Surrogate-model predictions for known or invented materials (not first-principles results).

With ML-r²SCAN+rVV10, we obtain for Cmcm HfGe2(010) on P63/mmc Co(0001) (remark: this method failed a lab check) a work of separation per unit area of 3.59 J/m2.
Calculations on monoclinic MoO₂(010) covered by trigonal MgI₂(01-11) with ML-r²SCAN+rVV10 (remark: this method failed a lab check) yield a work of separation per unit area of 0.49 J/m2.
Calculations on cubic LaH₂(110) covered by TaN(10-11) [P-62m] with ML-r²SCAN+rVV10 (remark: this method failed a lab check) yield a work of separation per unit area of 1.92 J/m2.
With ML-r²SCAN+rVV10, we obtain for orthorhombic Bi₂SiO₅(100) covered by cubic GaAs(110), fit 4 (remark: this method failed a lab check) a work of separation per unit area of 1.22 J/m2.
Calculations on hexagonal Dy(0001) covered by hexagonal AuSn(0001) with ML-r²SCAN+rVV10 (remark: this method failed a lab check) yield a work of separation per unit area of 3.17 J/m2.
With ML-r²SCAN+rVV10, we obtain for Ca₂Bi₂Te₅(0001) [P-3m1] covered by hexagonal Ta₄AlC₃(0001) (remark: this method failed a lab check) a work of separation per unit area of 1.65 J/m2.
With ML-r²SCAN+rVV10, we obtain for Fm-3m VN(100) on Pbam PbZrO3(100) (remark: this method failed a lab check) a work of separation per unit area of 0.74 J/m2.
Calculations on R-3m RbDyS2(11-20) on Fm-3m Xe(110) with ML-r²SCAN+rVV10 (remark: this method failed a lab check) yield a work of separation per unit area of 0.19 J/m2.